{"formula": "glassy 65.1SiO2-16.3Ta2O5-18.6MgO (mol%)", "xc": "ML-HSE06", "remark": "a learned potential made the glass", "predicted gap with tail states [eV]": 5.01}
{"formula": "glassy Si9Sb15S76", "xc": "ML-r²SCAN+D3", "remark": "a learned potential made the glass", "predicted gap without tail states [eV]": 1.86}
{"formula": "amorphous Si45Y38Sc17 oxynitride with 23% N", "xc": "ML-HSE06", "remark": "a learned potential made the glass", "predicted gap with tail states [eV]": 4.45}
{"formula": "glassy 36.7La2O3-43.8SiO2-19.5Al2O3 (mol%)", "xc": "ML-HSE06", "remark": "a learned potential made the glass", "predicted gap with tail states [eV]": 5.51}
{"formula": "amorphous Ge38Si6Se56", "xc": "ML-HSE06", "remark": "a learned potential made the glass", "predicted gap without tail states [eV]": 2.08}
{"formula": "a-Si0.95Sr0.05O1.14N0.54", "xc": "ML-HSE06", "remark": "a learned potential made the glass", "predicted gap with tail states [eV]": 4.48}
{"formula": "glassy As23Te22Sb7Se48", "xc": "ML-HSE06", "remark": "a learned potential made the glass", "predicted gap without tail states [eV]": 1.73}
{"formula": "amorphous As19Te11Al7S60Se3", "xc": "ML-HSE06", "remark": "a learned potential made the glass", "predicted gap without tail states [eV]": 2.13}
{"formula": "amorphous Sc64Si26Al10 oxide", "xc": "ML-HSE06", "remark": "a learned potential made the glass", "predicted gap with tail states [eV]": 5.41}
{"formula": "glassy 59.1TiO2-25.8Al2O3-15.1SiO2 (mol%)", "xc": "ML-r2SCAN", "remark": "a learned potential made the glass", "predicted gap with tail states [eV]": 2.97}
{"formula": "glassy 62.1SiO2-25.5Al2O3-12.4Ta2O5 (mol%)", "xc": "ML-HSE06", "remark": "a learned potential made the glass", "predicted gap with tail states [eV]": 5.04}
{"formula": "amorphous Si51Sr49 oxynitride with 40% N", "xc": "ML-r2SCAN", "remark": "a learned potential made the glass", "predicted gap with tail states [eV]": 2.72}
{"formula": "glassy Si20Sb16Se64", "xc": "ML-HSE06", "remark": "a learned potential made the glass", "predicted gap without tail states [eV]": 2.52}
{"formula": "glassy Si0.63Sr0.37O1.332N0.199", "xc": "ML-HSE06", "remark": "a learned potential made the glass", "predicted gap with tail states [eV]": 4.54}
{"formula": "glassy 47.6Ta2O5-41.3SiO2-11.1Y2O3 (mol%)", "xc": "ML-HSE06", "remark": "a learned potential made the glass", "predicted gap with tail states [eV]": 4.86}
{"formula": "glassy Sn22S16Te62", "xc": "ML-r²SCAN+D3", "remark": "a learned potential made the glass", "predicted gap without tail states [eV]": 0.94}
{"formula": "glassy Sb20Si14S37Se29", "xc": "ML-r²SCAN+D3", "remark": "a learned potential made the glass", "predicted gap without tail states [eV]": 2.02}
{"formula": "amorphous Si72Sc28 oxynitride with 9% N", "xc": "ML-r2SCAN", "remark": "a learned potential made the glass", "predicted gap with tail states [eV]": 3.67}
{"formula": "amorphous Se54Y25Al21 oxide", "xc": "ML-HSE06", "remark": "a learned potential made the glass", "predicted gap with tail states [eV]": 4.70}
{"formula": "glassy GeO1.106N0.596", "xc": "ML-HSE06", "remark": "a learned potential made the glass", "predicted gap with tail states [eV]": 3.33}
{"formula": "glassy Mg0.78Si0.22O0.771N0.3", "xc": "ML-HSE06", "remark": "a learned potential made the glass", "predicted gap with tail states [eV]": 3.51}
{"formula": "glassy As41Se59", "xc": "ML-r²SCAN+D3", "remark": "a learned potential made the glass", "predicted gap without tail states [eV]": 1.69}
{"formula": "glassy Ge31Te54S15", "xc": "ML-r²SCAN+D3", "remark": "a learned potential made the glass", "predicted gap without tail states [eV]": 1.05}
{"formula": "amorphous Ge65Y35 oxynitride with 35% N", "xc": "ML-HSE06", "remark": "a learned potential made the glass", "predicted gap with tail states [eV]": 3.75}